Estimates for ideal, clean interfaces

Task: estimate the ML-r2SCAN+rVV10 result for TiN(001) on Re-ended ReB2(0001) (rhenium diboride structure) (remark: this method has passed no lab check, and failed one on pairs that react).
Answer: work of interfacial separation per unit area 2.96 J m⁻²

Task: estimate the ML-r2SCAN+rVV10 result for I4/mcm Nb5Si3(100) on P63/mmc Ru(10-11).
Answer: interface separation energy 5.28 J m⁻²

Q: What does ML-r2SCAN+rVV10 give for CoAl(110)/LaTaO4(001) (remark: this method failed a lab check: work of separation)?
A: The interface separation energy is 0.89 J m⁻².

Q: What does ML-r2SCAN+rVV10 give for P63/mmc Nb2GaC(0001) on R-3m HgIn(11-20)?
A: The interface separation energy is 2.91 J m⁻².

Q: What does ML-r2SCAN+rVV10 give for Ti3SiC2(0001)/Ti6Ge5(110)?
A: The interface separation energy is 4.05 J m⁻².

Q: What does ML-r2SCAN+rVV10 give for Tl(0001) on Sc2Si2O7(110) (thortveitite structure) (remark: this method failed a lab check: a work of adhesion's change between two substrates)?
A: The work of interfacial separation per unit area is 0.4 J m⁻².

Task: estimate the ML-r2SCAN+rVV10 result for SrAs(10-10)/BaPdS2(110).
Answer: interface separation energy 0.82 J m⁻²

Q: What does ML-r2SCAN+rVV10 give for Ti6Ge5(010)/ThNi2(10-10)?
A: The interface separation energy is 4.1 J m⁻².

Task: estimate the ML-r2SCAN+rVV10 result for CuAu(001)/Fe2B(101).
Answer: interface separation energy 3.62 J m⁻²

Task: estimate the ML-r2SCAN+rVV10 result for Ag(001) in contact with VSi2(0001) (remark: this method has passed no lab check, and failed one on pairs that react).
Answer: work of interfacial separation per unit area 2.13 J m⁻²

Q: What does ML-r2SCAN+rVV10 give for Pm-3n V3Sb(111) on P63/mmc TlInS2(0001) (remark: this method failed a lab check: work of separation)?
A: The interface separation energy is 1.38 J m⁻².

Task: estimate the ML-r2SCAN+rVV10 result for I4/mmm In(101) on P-3m1 Sb2Te(0001).
Answer: interface separation energy 0.5 J m⁻²

Q: What does ML-r2SCAN+rVV10 give for P63/mmc Tm(10-11) on C2/m TaTe2(20-1)?
A: The interface separation energy is 2.22 J m⁻².

Q: What does ML-r2SCAN+rVV10 give for Fm-3m Ir2P(110) on Fm-3m AgCl(110) (remark: this method failed a lab check: work of separation)?
A: The interface separation energy is 1.56 J m⁻².

Q: What does ML-r2SCAN+rVV10 give for MoN(11-20)/OsP2(001) (remark: this method failed a lab check: work of separation)?
A: The interface separation energy is 3.68 J m⁻².

Q: What does ML-r2SCAN+rVV10 give for Ca(001) in contact with C-terminated WC(0001) (remark: this method has passed no lab check, and failed one on pairs that react)?
A: The work of interfacial separation per unit area is 3.63 J m⁻².

Q: What does ML-r2SCAN+rVV10 give for RuO2(110)/Ca4As2O(001) (remark: this method failed a lab check: work of separation)?
A: The interface separation energy is 1.55 J m⁻².

Q: What does ML-r2SCAN+rVV10 give for TbHg(110)/NiCl2(0001) (remark: this method failed a lab check: work of separation)?
A: The interface separation energy is 0.86 J m⁻².

Q: What does ML-r2SCAN+rVV10 give for SrMnO3(100)/NaMgF3(010)?
A: The interface separation energy is 1.87 J m⁻².

Task: estimate the ML-r2SCAN+rVV10 result for P42/mnm MoO2(101) on Fm-3m Ir(111).
Answer: interface separation energy 2.77 J m⁻²

Q: What does ML-r2SCAN+rVV10 give for Fm-3m Co2MnSi(110) on Fm-3m Ba2MgWO6(111) (remark: this method failed a lab check: work of separation)?
A: The interface separation energy is 0.87 J m⁻².

Task: estimate the ML-r2SCAN+rVV10 result for Au(100)/LuIr2(100).
Answer: interface separation energy 3.47 J m⁻²

Task: estimate the ML-r2SCAN+rVV10 result for Mg(0001)/AlB2-type YSi2(10-11).
Answer: interface separation energy 1.39 J m⁻²

Q: What does ML-r2SCAN+rVV10 give for CoB(110)/ThRh3(100)?
A: The interface separation energy is 4.81 J m⁻².